Estimates, from a fitted model

# ML-estimated energy gap [eV]
ZnFe$_2$Se$_4$: 0.52
Ba$_2$P$_4$(SeO$_6$)$_3$: 5.26
SeSiRu$_2$ (#225): 0.56
In$_{0.1}$Ga$_{0.9}$P: 2.24
LiNb$_{0.9}$V$_{0.1}$O$_3$: 3.52
LaI0.94Br0.06O: 4.82
CsTi$_{0.3}$W$_{1.7}$O$_6$: 3.31
Cs$_3$Sb$_{1.2}$Bi$_{0.8}$Cl$_9$ (#150): 2.80
Ca3H3BrCl2: 4.98
DyCuSnTe3: 0.52
Ba0.04MgO9Sr2.96Ta2: 4.48
SrSe2: 1.76
TaAg$_{0.7}$Na$_{0.3}$Se$_2$O$_7$: 3.67
Pb$_2$AgO$_3$: 1.81
Zn$_2$GeSeO$_4$ (#57): 3.46
Ag2BiSb2S7: 1.25
InP$_{0.45}$Sb$_{0.55}$: 0.50
Ba0.15Be2.85N2: 3.38
Rb$_3$Au$_2$Br$_{5.12}$I$_{3.88}$: 1.56
Al0.96B0.04N: 5.98
K$_{0.792}$Rb$_{0.008}$Fe$_{1.6}$Se$_2$: 0.59
PbS0.74Se0.26: 0.34
Zn$_{0.97}$Ge$_{0.03}$Te: 2.14
HgCl$_{0.7}$Br$_{0.3}$: 3.05